ML-HSE predicts that CeRuH5 (Immm, No. 71) has an estimated band-gap energy of 0.90 eV.